Estimated by a model fitted to DFT

| Compound | Space group | Case | Functional | Result |
|---|---|---|---|---|
| wurtzite GaN | - | nearest-neighbor pair of interstitial nitrogen and a F_i interstitial | ML-estimated HSE06 | binding energy of the pair in charge state -2 0.16 eV |
| 4H-SiC | - | complex of F substituting for C and F at a C site | estimated HSE06 | energy gain upon F_C(-1) + F_C(0) → F_C–F_C(-1) 2.27 eV |
| baddeleyite-type HfO2 | - | As on O's site next to P on Hf's site | ML-predicted HSE06 | neutral binding energy 4.02 eV |
| α-Al2O3 | - | Cl on O's site next to Mo on Al's site | estimated HSE06 | binding energy for all-neutral constituents 2.94 eV |
| c-Si | - | Ge on Si's site next to Mg on Si's site | surrogate HSE06 | binding energy (positive if they attract) (Ge_Si(0) + Mg_Si(-2) → Ge_Si–Mg_Si(-2)) 0.06 eV |
| β-Ga2O3 | - | 1NN complex of one Ga atom in an interstitial position with a single Ni interstitial | surrogate HSE06 | neutral binding energy 0.42 eV |
| In0.5Ga0.5As, with In and Ga in alternate (001) planes (the real alloy is mostly random) | - | Hf substituting for In immediately neighbouring a single C atom replacing As | ML-estimated HSE06 | binding energy at E_F = the valence band's top 0.37 eV |
| α-quartz SiO2 | - | magnesium substituting for silicon beside a Ga_O substitution | ML-HSE06 | neutral-state association energy 6.69 eV |
| wurtzite ZnO | - | complex of substitutional B on the Zn site and Ag at a site normally held by Zn at nearest-neighbour separation | ML-predicted HSE06 | binding energy (attraction positive) for Ag_Zn(-1) + B_Zn(+1) → Ag_Zn–B_Zn(0) 0.78 eV |
| zinc-blende InP | F-43m | B_In-La_In complex | ML-HSE06 | binding energy (positive if they attract) (B_In(0) + La_In(0) → B_In–La_In(0)) 0.25 eV |
| Si2N2O | Cmc21 | P_Si-Se_O complex | ML-HSE06 | pair binding energy (P_Si(-1) + Se_O(0) → P_Si–Se_O(-1)) 1.45 eV |
| zinc-blende GaAs | - | complex of Be substituting for Ga and a Ni interstitial | surrogate HSE06 | pair binding energy at total charge +1 0.81 eV |